Estimates, from a fitted model

# ML-estimated C44 [gigapascals]; ML-estimated highest phonon frequency [cm⁻¹]
K₇Tc₂F₁₅, 12.5, 555
Co0.7Fe0.3Ni3, 124, 294
Ir₀.₈Rh₀.₂, 241, 208
YbGe₃, 52, 228
AlFe8 [I4/mmm], 123, 347
K3Rb0.88Na0.12Cr2O8, 12.4, 954
TmTa₂AsO₉, 51, 982
Ta₂TiB₂Ir₂N₃, 117, 852
Mo₆Sn₃W₂, 102, 263
Be0.2Zn0.8Se, 39.1, 483
TiB₀.₅₉₁Cu₁.₃₇₉, 91, 600
Zr₂S₉, 4.09, 522
V2Te5, 18.9, 284
YSn [Pm-3m], 32.7, 161
NbGeCo₂, 111, 231
NbVW, 59, 316